Estimates for ideal, clean interfaces

Within surrogate r²SCAN+rVV10, a β-W(110)/cubic ZrB12(110) junction is found to have an ideal work of separation (W_sep) of 5.61 J/m2.
Within surrogate r²SCAN+rVV10, a hcp Os(10-10)/orthorhombic ScGe(111) junction is found to have an ideal work of separation (W_sep) of 3.74 J/m2.
an AlB2-type YSi2(10-11)/tetragonal LaOF(101) junction was studied in surrogate r²SCAN+rVV10 (remark: this method failed a lab check: work of separation), where its ideal work of separation (W_sep) equals 0.79 J/m2.
Within surrogate r²SCAN+rVV10, I41/amd Sn(110) on Cmcm Fe3Al2Si4(001) is found to have an ideal work of separation (W_sep) of 2.24 J/m2.
a FeB-type ZrGe(001)/hexagonal ScTe(10-13) junction was studied in surrogate r²SCAN+rVV10, where its ideal work of separation (W_sep) equals 1.66 J/m2.
a cubic Fe4N(100)/body-centered tetragonal In(001) junction was studied in surrogate r²SCAN+rVV10, where its ideal work of separation (W_sep) equals 2.55 J/m2.
Within surrogate r²SCAN+rVV10, Cmcm LaRh(010) on R3m KBrO3(11-20) (remark: this method failed a lab check: work of separation) is found to have an ideal work of separation (W_sep) of 1.83 J/m2.
Within surrogate r²SCAN+rVV10, a tetragonal Zr9S2(001)/orthorhombic CsCuO(100) junction (remark: this method failed a lab check: work of separation) is found to have an ideal work of separation (W_sep) of 1.35 J/m2.